Surrogate-model predictions for known or invented materials (not calculations)

Q: What does ML-r2SCAN+rVV10 give for a-SiC:H (9 at.% Si, 83 at.% C and 8 at.% H, density 2.998 g/cm³) (remark: a learned potential made the glass)?
A: The mean bond length is 1.597 Å.

Q: What does ML-r2SCAN give for CoBC amorphous alloy (atomic ratio Co:B:C = 69:25:6) (remark: a learned potential made the glass)?
A: The mean bond length is 2.340 Å.

Q: What does ML-r2SCAN+rVV10 give for a-SbSeS (atomic ratio Sb:Se:S = 16:77:7) (remark: a learned potential made the glass)?
A: The mean bond length is 2.476 Å.

Task: estimate the ML-r2SCAN+rVV10 result for a-In19.4Zn14Si7.8O58.8 (remark: a learned potential made the glass).
Answer: mean bond length 2.023 Å

Task: estimate the ML-r2SCAN+rVV10 result for a-Sn19.3Si10Ge4O66.7 (remark: a learned potential made the glass).
Answer: mean bond length 1.923 Å

Task: estimate the ML-r2SCAN result for FeNiZr amorphous alloy (atomic ratio Fe:Ni:Zr = 71:20:9) (remark: a learned potential made the glass).
Answer: mean bond length 2.632 Å

Task: estimate the ML-r2SCAN+rVV10 result for a-Hf19.2Ti12.1Al2.4O66.3 (remark: a learned potential made the glass).
Answer: mean bond length 2.037 Å

Task: estimate the ML-r2SCAN+rVV10 result for a-Ta11.9Si11.3Ti8.2O68.7 (remark: a learned potential made the glass).
Answer: mean bond length 1.827 Å

Task: estimate the ML-r2SCAN+rVV10 result for a-In22.6Mg8.9Sn7.3Al1.6O59.7 (remark: a learned potential made the glass).
Answer: mean bond length 2.105 Å

Task: estimate the ML-r2SCAN+rVV10 result for a-Si–B–O–N (23.5 at.% Si, 19.2 at.% B, 20 at.% O and 37.2 at.% N) (remark: a learned potential made the glass).
Answer: mean bond length 1.604 Å

Task: estimate the ML-r2SCAN+rVV10 result for a-Zn21Sn14.2Ba7.7O57.1 (remark: a learned potential made the glass).
Answer: mean bond length 2.206 Å

Q: What does ML-r2SCAN+rVV10 give for a-Y23.4B6.8P4.1Si3.4O62.3 (remark: a learned potential made the glass)?
A: The mean bond length is 2.110 Å.

Q: What does ML-r2SCAN+rVV10 give for amorphous B oxynitride with 35% N (remark: a learned potential made the glass)?
A: The mean bond length is 1.451 Å.

Task: estimate the ML-r2SCAN+rVV10 result for a-Al–B–Ti–O–N (15.7 at.% Al, 13.3 at.% B, 11.3 at.% Ti, 47.2 at.% O and 12.5 at.% N) (remark: a learned potential made the glass).
Answer: mean bond length 1.775 Å

Q: What does ML-r2SCAN give for MoB amorphous alloy (atomic ratio Mo:B = 66:34) (remark: a learned potential made the glass)?
A: The mean bond length is 2.623 Å.

Q: What does ML-r2SCAN+rVV10 give for a-B:H (65 at.% B and 35 at.% H, density 2.102 g/cm³) (remark: a learned potential made the glass)?
A: The mean bond length is 1.759 Å.

Q: What does ML-r2SCAN+rVV10 give for a-GeSbTeSe (atomic ratio Ge:Sb:Te:Se = 36:9:11:44) (remark: a learned potential made the glass)?
A: The mean bond length is 2.535 Å.

Task: estimate the ML-r2SCAN result for NiTaBP amorphous alloy (atomic ratio Ni:Ta:B:P = 47:31:14:8) (remark: a learned potential made the glass).
Answer: mean bond length 2.569 Å

Q: What does ML-r2SCAN+rVV10 give for Ta2O5-La2O3 glass (molar ratio 95:5) (remark: a learned potential made the glass)?
A: The mean bond length is 1.996 Å.

Task: estimate the ML-r2SCAN+rVV10 result for a-Mg–Zr–B–O–N (19.9 at.% Mg, 18.7 at.% Zr, 2.9 at.% B, 52 at.% O and 6.4 at.% N) (remark: a learned potential made the glass).
Answer: mean bond length 2.059 Å

Task: estimate the ML-r2SCAN+rVV10 result for a-Nb25.3Si3.8O70.9 (remark: a learned potential made the glass).
Answer: mean bond length 1.913 Å

Task: estimate the ML-r2SCAN+rVV10 result for a-Sn21.1Zn16Ga1.9O61 (remark: a learned potential made the glass).
Answer: mean bond length 2.037 Å

Q: What does ML-r2SCAN+rVV10 give for amorphous W77Sn23 oxide (remark: a learned potential made the glass)?
A: The mean bond length is 1.896 Å.

Task: estimate the ML-r2SCAN result for FeWP amorphous alloy (atomic ratio Fe:W:P = 47:28:25) (remark: a learned potential made the glass).
Answer: mean bond length 2.621 Å